Properties predicted by machine learning:

Calculations on Sr2P6O17 (space group P21) with ML-DFT-r2SCAN (remark: without LO-TO splitting) yield a highest zone-center phonon of 1365 cm-1. Calculations on platinum indium gallium oxide (PtIn₆Ga₂O₈) (space group Fm3̄m) with ML-DFT-r2SCAN (remark: without LO-TO splitting) yield a highest zone-center phonon of 629 cm-1. With ML-r2SCAN+U, we obtain for La₂NiO₃F₂ (space group C2/c) (remark: without LO-TO splitting) a highest zone-center phonon of 612 cm-1. Calculations on the Cs-K-Au-Bi compound CsK₂Au₃Bi₂ (space group R3̄m) with ML-r2SCAN+rVV10 (remark: without LO-TO splitting) yield a highest zone-center phonon of 163 cm-1. Calculations on C₁₄H₁₈Br₂I₂N₂ (space group P1̄) with ML-r2SCAN+rVV10 (remark: without LO-TO splitting) yield a highest zone-center phonon of 3191 cm-1. With ML-DFT-r2SCAN, we obtain for nickel orthovanadate (space group P1̄) (remark: without LO-TO splitting) a highest zone-center phonon of 887 cm-1. With ML-DFT-r2SCAN, we obtain for ScAg₂AsSe₄ (space group P2/m) (remark: without LO-TO splitting) a highest zone-center phonon of 231 cm-1. Calculations on TlScTi7O16 (space group P1) with ML-PBEsol+U (remark: without LO-TO splitting) yield a highest zone-center phonon of 884 cm-1. Calculations on double perovskite Ba₂InSbO₆ with ML-DFT-r2SCAN (remark: without LO-TO splitting) yield a highest zone-center phonon of 758 cm-1. With ML-DFT-r2SCAN, we obtain for Na2LiAl3Sn8Ge7 (space group P-1) (remark: without LO-TO splitting) a highest zone-center phonon of 336 cm-1. Calculations on ordered Te₀.₇₅Se₀.₂₅Pd (space group P4₂/m) with ML-DFT-r2SCAN (remark: without LO-TO splitting) yield a highest zone-center phonon of 215 cm-1. With ML-r2SCANh, we obtain for double perovskite Ca₂LuNbO₆ (remark: without LO-TO splitting) a highest zone-center phonon of 795 cm-1. Calculations on Mg₃Te₄O₁₁ (space group P1̄) with ML-DFT-r2SCAN (remark: without LO-TO splitting) yield a highest zone-center phonon of 801 cm-1. Calculations on magnesium gallium vanadium oxide (Mg₂GaVO₆) (space group R3) with ML-r2SCANh (remark: without LO-TO splitting) yield a highest zone-center phonon of 785 cm-1. With ML-DFT-r2SCAN, we obtain for Cd2Ba2O2SeS (space group P3m1) (remark: without LO-TO splitting) a highest zone-center phonon of 517 cm-1. With ML-DFT-r2SCAN, we obtain for potassium sodium iron oxide (K₂NaFeO₃) (space group C2/m) (remark: without LO-TO splitting) a highest zone-center phonon of 677 cm-1.